Estimated by a model fitted to DFT

monoclinic HfO2, Sc_Hf-Se_O pair by estimated HSE06 => binding energy evaluated at the conduction band's bottom 0.26 eV
anatase (TiO2), Hf on Ti's site next to Zn on Ti's site by ML-HSE06 => pair binding energy for a Fermi level at the host's own trapped hole's level 0.12 eV
diamond cubic Si (space group Fd-3m), Ag on Si's site next to In on Si's site by ML-predicted HSE06 => fixed-charge binding energy for Ag_Si(0) + In_Si(-1) → Ag_Si–In_Si(-1) 0.87 eV
low quartz (SiO2), extra O atom between lattice sites as a nearest neighbour of N on the O sublattice by ML-predicted HSE06 => binding energy of the pair in charge state 0 2.02 eV
tungstenite (WS2) (space group P63/mmc), complex of Br in place of one S atom and a missing W atom by estimated HSE06 => complex binding energy for total charge -2 2.2 eV
monoclinic ZrO2, complex of Ba substituting for Zr and an extra, interstitial Fe atom by ML-HSE06 => binding energy (attraction positive) for Ba_Zr(0) + Fe_i(+3) → Ba_Zr–Fe_i(+3) 0.35 eV
In0.5Ga0.5As, with In and Ga in alternate (001) planes (the real alloy is mostly random), S_As-Zr_In complex by ML-predicted HSE06 => binding energy of the neutral pair -0.15 eV
4H-SiC, one Mn atom in place of a host C atom and S occupying one C site side by side by ML-estimated HSE06 => binding energy associated with Mn_C(0) + S_C(+2) → Mn_C–S_C(+2) 0.21 eV
zinc-blende InP, Hf-on-In substitution with the P monovacancy as its nearest neighbour by ML-estimated HSE06 => binding energy when E_F lies at mid-gap -0.26 eV
rutile SnO2, Cl_i-Fe_i pair by estimated HSE06 => binding energy when E_F lies at the conduction band's bottom 0.48 eV
germanium, extra, interstitial Cr atom beside In replacing a Ge atom by estimated HSE06 => binding energy of the neutral pair 1.24 eV
HfZrO4 (space group Pc), Zr on O's site next to interstitial H, an ordered alloy by ML-predicted HSE06 => binding energy associated with Zr_O(+6) + H_i(+1) → Zr_O–H_i(+7) -0.49 eV
bixbyite In2O3, Ti on In's site next to W on In's site by ML-estimated HSE06 => complex binding energy with E_F at mid-gap -0.75 eV
alpha-GaN, Nb on the Ga sublattice adjacent to the P_N substitutional defect by surrogate HSE06 => association energy for Nb_Ga(+1) + P_N(0) → Nb_Ga–P_N(+1) 0.24 eV
wurtzite AlN, nearest-neighbor pair of interstitial cobalt and a V_N vacancy by estimated HSE06 => defect-pair binding energy for v_N(-1) + Co_i(0) → v_N–Co_i(-1) 2.94 eV